Estimates from a network trained on simulations for known or invented materials

RbAuO$_2$ [Pmmm], at 300 K by ML-DFT-r2SCAN -> ω at 90% κ$_{ph}$ accumulation 239 cm-1
NaCa$_7$Be$_7$Pt$_2$S$_{17}$ [I$\bar{4}$2d], at 300 K by ML-DFT-r2SCAN -> ω at 90% κ$_{ph}$ accumulation 187 cm-1
CuTiRuO$_6$ [P4$_2$nm], at 300 K by ML-DFT-r2SCAN -> ω at 90% κ$_{ph}$ accumulation 212 cm-1
Li9NO3 [Pm-3m], at 300 K by ML-DFT-r2SCAN -> ω at 90% κ$_{ph}$ accumulation 331 cm-1
CaYPS [R3m], at 300 K by ML-r2SCAN+rVV10 -> ω at 90% κ$_{ph}$ accumulation 178 cm-1
CaMnF$_6$ [R$\bar{3}$], at 300 K by ML-r2SCAN+U -> ω at 90% κ$_{ph}$ accumulation 238 cm-1
KLi2P [Pmmn], at 300 K by ML-DFT-r2SCAN -> ω at 90% κ$_{ph}$ accumulation 222 cm-1
Sr$_8$NdTiNbO$_{14}$ [I4/m], at 300 K by ML-DFT-r2SCAN -> ω at 90% κ$_{ph}$ accumulation 227 cm-1